Estimated by a model fitted to DFT

- tetragonal Mo2N(101) grown on orthorhombic Ga(001): estimated r2SCAN+rVV10 work of separation W_sep 3.8 J m⁻²
- trigonal NiTe2(0001) grown on cubic Ca3PN(100): estimated r2SCAN+rVV10 (remark: this method failed a lab check: work of separation) work of separation W_sep 1.1 J m⁻²